Task: estimate the ML-r2SCAN+U+rVV10 result for RbVCr2Br3F3 (No. 12).
Answer: mean electron mass 4.2 electron masses

Task: estimate the ML-r2SCAN+rVV10 result for the PdTe2/1L-GeSe contact.
Answer: unrelaxed work of separation 0.39 J/m²

Q: What does ML-r2SCAN+rVV10 give for CrTeS4 (P2/m)?
A: The plasma frequency is 0.62 eV.

Task: estimate the ML-r2SCAN meta-GGA result for Mg2CuAg14Ir14Ru (No. 38) (remark: without LO-TO splitting).
Answer: top optical phonon 283 cm⁻¹

Q: What does ML-r2SCAN meta-GGA give for Ba5B4TeO14 (No. 146)?
A: The electronic permittivity by r2SCAN is 3.13.

Q: What does ML-r2SCAN+rVV10 with HSE06 band edges give for the NbSe2/1L-α-In2Se3 (octahedral In down) contact (remark: this method failed a lab check)?
A: The electron barrier is 0.34 eV.

Task: estimate the ML-r2SCAN meta-GGA result for La3Ta9Si2O22 (No. 193).
Answer: bulk modulus 177 GPa

Q: What does ML-HSE06 with spin–orbit coupling give for the junction between AlxGa1−xP (x = 0.5625) and Al0.3125Ga0.6875As0.625P0.375 on a (001) GaAs0.25P0.75 substrate (remark: this method failed a lab check)?
A: The hole barrier from the first layer into the second is -0.58 eV.

Q: What does ML-r2SCAN+rVV10 give for amorphous 63.9SiO2–19Al2O3–12.2Ta2O5–4.8P2O5 (mol%) (remark: a learned potential made the glass)?
A: The Young's modulus is 72 GPa.

Task: estimate the ML-r2SCAN meta-GGA result for Fe as a dilute alloying solute in indium (In) (No. 141).
Answer: heat of solution from its element 1.40 eV

Task: estimate the ML-r2SCANh result for gallium hafnium tantalum nitride (Ga2HfTaN5) (No. 31).
Answer: electronic permittivity 6.70

Task: estimate the ML-r2SCAN+rVV10 with HSE06 band edges result for Ta(111) deposited on Ga4GeO8(20-1) (remark: this method failed a lab check).
Answer: electron barrier 0.30 eV

Q: What does ML-r2SCAN+U give for barium copper manganese oxide (Ba2Cu2MnO6) (No. 166)?
A: The energy of formation is -1.97 eV per atom.

Task: estimate the ML-r2SCAN+rVV10 result for a-Si79Ga12O4Ca5 (2.199 g/cm3) (remark: a learned potential made the glass).
Answer: Young's modulus 100 GPa

Q: What does ML-r2SCAN, quasi-harmonic to first order give for Ti6CN2 (No. 136)?
A: The mean linear thermal expansion at 300 K by r2SCAN is 5.6 10⁻⁶/K.

Task: estimate the ML-r2SCAN meta-GGA result for lanthanum magnesium yttrium phosphide (La2MgY4P3) (No. 218).
Answer: plasma frequency 1.84 eV

Task: estimate the ML model of a dielectric-dependent hybrid with spin–orbit coupling result for the junction between PbSnxTi1−xO3 (x = 0.5) and BaxPb1−xHfO3 (x = 0.5) on a (001) PbZrO3 substrate (remark: this method failed a lab check).
Answer: hole barrier from the first layer into the second 0.23 eV

Q: What does ML-r2SCAN meta-GGA give for Ti3Ge7O20 (Cmmm)?
A: The energy of formation is -2.27 eV per atom.

Q: What does ML-r2SCAN meta-GGA give for barium palladium thorium oxide (Ba2PdThO6) (No. 225)?
A: The bulk modulus is 150 GPa.

Q: What does ML-r2SCAN with HSE06 band edges give for the InGaP2(001)–SrSi interface (remark: this method failed a lab check)?
A: The electron barrier is 0.60 eV.

Task: estimate the ML-r2SCAN+rVV10 result for a-Sb25Ge18Te50Se7 (remark: a learned potential made the glass).
Answer: density 5.65 g/cm³

Task: estimate the ML-HSE06+D3 result for AgCuO (Pnma).
Answer: estimated band gap 1.60 eV

Task: estimate the ML-r2SCAN+rVV10 with HSE06 band edges result for Rh(111) bonded to Hf-terminated SrHfO3(101).
Answer: electron barrier 3.08 eV

Task: estimate the ML-r2SCAN+rVV10 with HSE06 band edges result for Xe(110) on SrTiO3(100), lattice match 2.
Answer: valence offset (film less substrate) -1.21 eV